Surrogate-model predictions

Task: estimate the surrogate r2SCAN result for Hf migration by the interstitial mechanism in AlN (P63mc) (wurtzite, charge +4).
Answer: migration barrier 1.86 eV

Task: estimate the ML-predicted HSE06 result for a complex of substitutional Ta on the Ga site and substitutional Si on the As site in GaAs (gallium arsenide).
Answer: binding energy of the complex for Fermi energy at the conduction band edge (isolated defects minus complex) 0.1 eV

Q: What does estimated HSE06 give for a complex of substitutional Ti on the Ga site and substitutional Sc on the Ga site in GaN (gallium nitride) (remark: shallow levels aren't counted)?
A: The donor level (+/0) above Ev is 2.85 eV.

Task: estimate the estimated HSE06 result for a complex of interstitial Ga and substitutional Al on the In site in InGaZnO₄ (IGZO) (P2/m) (an ordered alloy).
Answer: binding energy of the complex for Al_In (q = 0) + Gaᵢ (q = +3) → (Al_In-Gaᵢ) (q = +3) (isolated defects minus complex) 1.16 eV

Q: What does surrogate r2SCAN give for B-vacancy-assisted migration of B-site Hf in zinc blende boron arsenide (q=-4)?
A: The migration barrier is 3.71 eV.

Q: What does surrogate HSE06 give for a complex of interstitial Cr and substitutional W on the Zr site in monoclinic zirconia (remark: shallow levels aren't counted)?
A: The triple donor level (3+/2+) above Ev is 2.58 eV.

Q: What does surrogate HSE06 give for F on O's site next to Sr on Sn's site in rutile SnO2 (P42/mnm)?
A: The binding energy of the complex for F_O (q = +1) + Sr_Sn (q = 0) → (F_O-Sr_Sn) (q = +1) (isolated defects minus complex) is 0.97 eV.

Q: What does estimated HSE06 give for a complex of interstitial Mn and substitutional Sb in Si (silicon) (remark: shallow levels aren't counted)?
A: The donor level (+/0) above Ev is 1.01 eV.

Q: What does surrogate r2SCAN give for diffusion of interstitial Ge in bixbyite indium oxide (q=+2)?
A: The migration barrier is 1.31 eV.

Task: estimate the surrogate HSE06 result for Li on Al's site next to S on O's site in α-Al2O3 (R-3c) (remark: shallow levels aren't counted).
Answer: triple donor level (3+/2+) above Ev 1.22 eV

Task: estimate the ML-estimated HSE06 result for a complex of interstitial Cu and substitutional Lu on the Sr site in tetragonal strontium titanate (remark: shallow levels aren't counted).
Answer: triple donor level (3+/2+) above Ev 1.6 eV

Task: estimate the ML-estimated HSE06 result for a complex of interstitial K and substitutional Si on the O site in A-type lanthanum oxide (remark: shallow levels aren't counted).
Answer: acceptor level (0/-) below Ec 1.79 eV